Calculated results with some random noise added

monoclinic ZrO₂, defect pair of a fluorine atom occupying an oxygen lattice site and interstitial fluorine; approximate hybrid DFT (HSE06) (remark: F_O–F_i can rearrange into a lower defect); transition level ε(0/+1) measured from the VBM 0.19 eV
beta-Ga2O3 (C2/m), Ge on Ga's site next to In on Ga's site; approximate hybrid DFT (HSE06); Eb for Ge_Ga⁺¹ + In_Ga⁰ -> (Ge_Ga-In_Ga)⁺¹ (energy released on pairing) 0.03 eV
Ge, vacancy-assisted diffusion of substitutional oxygen on germanium sites, q = 0; approximate hybrid DFT (HSE06) (remark: At the lowest form or the saddle a carrier is only weakly bound, and spreads over much of the supercell); migration barrier for 3D diffusion 0.99 eV
quartz (SiO₂) (No. 154), defect pair of a tin atom occupying a silicon lattice site and interstitial hydrogen; approximate hybrid DFT (HSE06); Eb for Sn_Si⁰ + Hᵢ⁻¹ -> (Sn_Si-Hᵢ)⁻¹ (energy released on pairing) 1.85 eV
α-SnO, defect pair of a fluorine atom occupying an oxygen lattice site and a nitrogen atom occupying an oxygen lattice site; approximate hybrid DFT (HSE06); Eb for neutral pair from neutral constituents (energy released on pairing) 0.86 eV
rhombohedral LaAlO₃, defect pair of a silicon atom occupying an aluminum lattice site and a missing lanthanum atom; approximate hybrid DFT (HSE06) (remark: the host may rearrange around Si_Al–v_La(0)); transition level ε(-1/0) measured down from the CBM 4.42 eV
A-type La₂O₃, defect pair of a hafnium atom occupying a lanthanum lattice site and a silicon atom occupying a lanthanum lattice site; approximate hybrid DFT (HSE06) (remark: the host may rearrange around Hf_La–Si_La(0)); transition level ε(0/+2) measured from the VBM 3.69 eV
AlN, defect pair of a scandium atom occupying an aluminum lattice site and an yttrium atom occupying an aluminum lattice site; approximate hybrid DFT (HSE06); Eb for Sc_Al⁰ + Y_Al⁰ + e⁻ -> (Sc_Al-Y_Al)⁻¹ (energy released on pairing) 0.46 eV